- AgCl3Pd [#148]: ML-r2SCAN shifted to the HSE06 gap long-wavelength Δn 0.097